Surrogate-model predictions

* diamond cubic Si [Fd-3m], Bi substituting for Si as a nearest neighbour of Pd occupying one Si site: ML-predicted HSE06 binding energy (positive if they attract) (Fermi level at the conduction band's bottom) 0.79 eV